Surrogate-model predictions

surrogate HSE06 run on alpha-GaN, vanadium interstitial adjacent to Ca on the Ga site (remark: shallow levels aren't counted) finished: (2+/+) defect level below the bottom of the conduction band = 1.38 eV
ML-predicted r2SCAN run on Ga2O3 (C2/m), As on O moving with a neighbouring V_O in charge state +1, β-phase finished: migration barrier = 2.48 eV
estimated HSE06 run on α-Al2O3, Ti substituting for Al with substitutional Si on the O site as its nearest neighbour finished: binding energy for all-neutral constituents = 1.61 eV
ML-estimated HSE06 run on tetragonal SrTiO3 (I4/mcm), nearest-neighbour pair of the In-on-Ti substitution and the Mo_Ti substitutional defect finished: fixed-charge binding energy for In_Ti(-1) + Mo_Ti(0) → In_Ti–Mo_Ti(-1) = -0.11 eV
surrogate HSE06 run on rock-salt MgO, nearest-neighbour configuration of Sc occupying one Mg site and a single C atom replacing Mg finished: pair binding energy (C_Mg(-2) + Sc_Mg(+1) → C_Mg–Sc_Mg(-1)) = 1.63 eV
ML-predicted HSE06 run on 4H-SiC, W_Si-Be_i complex (remark: shallow levels aren't counted) finished: location of ε(+1/0) above the valence band edge = 2.11 eV
ML-HSE06 run on bulk 2H-WSe2, Be on W's site next to Lu on W's site finished: charge-conserving binding energy for Be_W(0) + Lu_W(0) → Be_W–Lu_W(0) = 1.55 eV
ML-predicted HSE06 run on monoclinic ZrO2 (P21/c), Mn atom at an interstitial site beside Si on the O site finished: binding energy (positive if they attract) (Fermi level at the host's own trapped hole's level) = -4.42 eV
estimated HSE06 run on rhombohedral LaAlO3, single Sc atom replacing La next to one Sn atom in place of a host Al atom finished: binding energy evaluated at the valence band's top = 0 eV
ML-predicted HSE06 run on SiO2 (P3221), 0 state of Zr interstitial, α-quartz finished: hopping barrier for long-range diffusion = 0.55 eV
ML-estimated HSE06 run on wurtzite ZnO (P63mc), Al in place of one Zn atom next to a C_O substitution finished: binding energy when E_F lies at the valence band's top = -1.78 eV
ML-predicted HSE06 run on baddeleyite-type HfO2, Nb on the Hf sublattice and B substituting for Hf on neighbouring sites finished: binding energy for B_Hf(+1) + Nb_Hf(+1) → B_Hf–Nb_Hf(+2) = 0.21 eV
surrogate HSE06 run on rutile GeO2, first-neighbour pair formed by P substituting for Ge and one Y atom in place of a host Ge atom finished: defect-pair binding energy for P_Ge(+1) + Y_Ge(-1) → P_Ge–Y_Ge(0) = 0.83 eV
ML-HSE06 run on bixbyite Sc2O3, nearest-neighbour pair of a single Be atom replacing Sc and the K interstitial finished: binding energy of the +2 complex = 0.67 eV
surrogate HSE06 run on anatase TiO2 (I41/amd), B_Ti-Y_Ti complex (remark: shallow levels aren't counted) finished: position of the 0/-1 level above the VBM = 1.29 eV
estimated HSE06 run on zinc-blende CdTe, As_Te-Y_Cd pair finished: charge-neutral pair binding energy = 1.92 eV